Neural-network predictions for materials that may not exist (not first-principles results):

compound; theory; remark; result
InSb0.4375P0.5625/In0.25Al0.125Ga0.625As0.1875Sb0.8125 heterostructure, strained to AlSb (110); ML-HSE06 + spin-orbit coupling; this method failed a lab check; conduction band offset (In0.25Al0.125Ga0.625As0.1875Sb0.8125 relative to InP0.5625Sb0.4375) 0.23 eV
In0.8125Ga0.1875As/InAs on AlAs0.5625Sb0.4375(001); ML-HSE06 + spin-orbit coupling; this method failed a lab check; conduction band offset (InAs relative to In0.8125Ga0.1875As) -0.04 eV
GaAs0.1875P0.8125/In0.125Ga0.875As on GaAs(001); ML-HSE06 + spin-orbit coupling; this method failed a lab check; conduction band offset (In0.125Ga0.875As relative to GaAs0.1875P0.8125) -0.26 eV
Al0.0625Ga0.9375As/Al0.75Ga0.25As on InP(001); ML-HSE06 + spin-orbit coupling; this method failed a lab check; conduction band offset (Al0.75Ga0.25As relative to Al0.0625Ga0.9375As) 0.42 eV
Cd0.0625Mg0.9375S0.125Te0.875/MgTe heterostructure, strained to CdTe (001); ML-HSE06 + spin-orbit coupling; this method failed a lab check; conduction band offset (MgTe relative to Cd0.0625Mg0.9375S0.125Te0.875) 0.27 eV
Zn0.875Cd0.125O/Al0.75In0.25N heterostructure, strained to GaN (0001); ML-HSE06 + spin-orbit coupling; this method failed a lab check; conduction band offset (In0.25Al0.75N relative to Cd0.125Zn0.875O) 0.78 eV
In0.5625Al0.125Ga0.3125As/In0.375Ga0.625As on In0.875Ga0.125P(001); ML-HSE06 + spin-orbit coupling; this method failed a lab check; conduction band offset (In0.375Ga0.625As relative to In0.5625Al0.125Ga0.3125As) -0.06 eV
Ga0.625In0.375As/Al0.3125Ga0.6875As0.6875Sb0.3125 heterostructure, strained to GaAs (001); ML-HSE06 + spin-orbit coupling; this method failed a lab check; conduction band offset (Al0.3125Ga0.6875As0.6875Sb0.3125 relative to In0.375Ga0.625As) 0.66 eV
In0.5Ga0.5As0.8125P0.1875/In0.3125Al0.25Ga0.4375As on InP(001); ML-HSE06 + spin-orbit coupling; this method failed a lab check; conduction band offset (In0.3125Al0.25Ga0.4375As relative to In0.5Ga0.5As0.8125P0.1875) 0.22 eV
Al0.25Ga0.75Sb/AlAs0.125Sb0.875 on InP(001); ML-HSE06 + spin-orbit coupling; this method failed a lab check; conduction band offset (AlAs0.125Sb0.875 relative to Al0.25Ga0.75Sb) -0.10 eV
Ga0.1875Al0.8125As/AlAs heterostructure, strained to Al0.125Ga0.875As (001); ML-HSE06 + spin-orbit coupling; this method failed a lab check; conduction band offset (AlAs relative to Al0.8125Ga0.1875As) -0.11 eV
Ge0.3125Si0.6875/Ge0.03125Si0.96875 heterostructure, strained to Si0.5Ge0.5 (001); ML-HSE06 + spin-orbit coupling; this method failed a lab check; conduction band offset (Si0.96875Ge0.03125 relative to Si0.6875Ge0.3125) -0.25 eV
Mg0.5625Hg0.4375Te/CdTe heterostructure, strained to CdTe (110); ML-HSE06 + spin-orbit coupling; this method failed a lab check; conduction band offset (CdTe relative to Hg0.4375Mg0.5625Te) 0.09 eV
In0.5Al0.3125Ga0.1875As/In0.3125Al0.6875As0.9375P0.0625 heterostructure, strained to Si (001); ML-HSE06 + spin-orbit coupling; this method failed a lab check; conduction band offset (In0.3125Al0.6875As0.9375P0.0625 relative to In0.5Al0.3125Ga0.1875As) 0.11 eV
Al0.4375Ga0.5625As0.75P0.25/Al0.875In0.125P heterostructure, strained to GaAs (001); ML-HSE06 + spin-orbit coupling; this method failed a lab check; conduction band offset (In0.125Al0.875P relative to Al0.4375Ga0.5625As0.75P0.25) -0.47 eV
InAs/In0.25Al0.625Ga0.125Sb heterostructure, strained to GaSb (001); ML-HSE06 + spin-orbit coupling; this method failed a lab check; conduction band offset (In0.25Al0.625Ga0.125Sb relative to InAs) 1.39 eV
In0.0625Al0.3125Ga0.625As/In0.5625Al0.4375As on In0.4375Al0.5625P(110); ML-HSE06 + spin-orbit coupling; this method failed a lab check; conduction band offset (In0.5625Al0.4375As relative to In0.0625Al0.3125Ga0.625As) -0.29 eV
In0.0625Ga0.9375As/GaAs0.8125P0.1875 on AlAs(110); ML-HSE06 + spin-orbit coupling; this method failed a lab check; conduction band offset (GaAs0.8125P0.1875 relative to In0.0625Ga0.9375As) 0.12 eV
AlSb/Al0.75In0.25As heterostructure, strained to InAs (001); ML-HSE06 + spin-orbit coupling; this method failed a lab check; conduction band offset (In0.25Al0.75As relative to AlSb) -0.47 eV
In0.375Al0.625As0.625P0.375/In0.3125Ga0.6875As on AlAs0.3125P0.6875(001); ML-HSE06 + spin-orbit coupling; this method failed a lab check; conduction band offset (In0.3125Ga0.6875As relative to In0.375Al0.625As0.625P0.375) -0.19 eV
In0.125Ga0.875P/Zn0.5Cd0.5Se on InP(001); ML-HSE06 + spin-orbit coupling; this method failed a lab check; conduction band offset (Zn0.5Cd0.5Se relative to In0.125Ga0.875P) -0.23 eV
Ga0.0625In0.9375As/AlSb heterostructure, strained to InP (001); ML-HSE06 + spin-orbit coupling; this method failed a lab check; conduction band offset (AlSb relative to In0.9375Ga0.0625As) 1.04 eV
MgSe/InAs0.6875P0.3125 on InAs0.5P0.5(001); ML-HSE06 + spin-orbit coupling; this method failed a lab check; conduction band offset (InAs0.6875P0.3125 relative to MgSe) -1.15 eV
AlP/Ga0.5625In0.4375P heterostructure, strained to AlAs (001); ML-HSE06 + spin-orbit coupling; this method failed a lab check; conduction band offset (In0.4375Ga0.5625P relative to AlP) 0.48 eV
Ge0.375Si0.625/Sn0.0625Si0.9375 heterostructure, strained to GaAs (001); ML-HSE06 + spin-orbit coupling; this method failed a lab check; conduction band offset (Si0.9375Sn0.0625 relative to Si0.625Ge0.375) -0.17 eV
Al0.5Ga0.5As0.4375P0.5625/Si0.6875Ge0.3125 on Ge(110); ML-HSE06 + spin-orbit coupling; this method failed a lab check; conduction band offset (Si0.6875Ge0.3125 relative to Al0.5Ga0.5As0.4375P0.5625) -0.38 eV
In0.1875Al0.125Ga0.6875As/In0.1875Al0.8125As0.6875Sb0.3125 on In0.297Ga0.703As(110); ML-HSE06 + spin-orbit coupling; this method failed a lab check; conduction band offset (In0.1875Al0.8125As0.6875Sb0.3125 relative to In0.1875Al0.125Ga0.6875As) 0.45 eV
Zn0.875Cd0.125S0.3125Se0.6875/Si0.46875Ge0.4375Sn0.09375 on Si0.75Ge0.25(001); ML-HSE06 + spin-orbit coupling; this method failed a lab check; conduction band offset (Si0.46875Ge0.4375Sn0.09375 relative to Zn0.875Cd0.125S0.3125Se0.6875) -0.03 eV
Cd0.375Hg0.625Te/Hg0.25Zn0.0625Cd0.6875Te heterostructure, strained to CdTe (001); ML-HSE06 + spin-orbit coupling; this method failed a lab check; conduction band offset (Hg0.25Zn0.0625Cd0.6875Te relative to Hg0.625Cd0.375Te) 0.45 eV
In0.1875Ga0.8125As0.625Sb0.375/Ga0.1875In0.8125P heterostructure, strained to InAs (001); ML-HSE06 + spin-orbit coupling; this method failed a lab check; conduction band offset (In0.8125Ga0.1875P relative to In0.1875Ga0.8125As0.625Sb0.375) 0.17 eV
Ge0.28125Si0.71875/Si heterostructure, strained to Ge (001); ML-HSE06 + spin-orbit coupling; this method failed a lab check; conduction band offset (Si relative to Si0.71875Ge0.28125) -0.22 eV
Ga0.75In0.25Sb/ZnTe0.8125S0.1875 heterostructure, strained to In0.6875Ga0.3125As (001); ML-HSE06 + spin-orbit coupling; this method failed a lab check; conduction band offset (ZnS0.1875Te0.8125 relative to In0.25Ga0.75Sb) 0.35 eV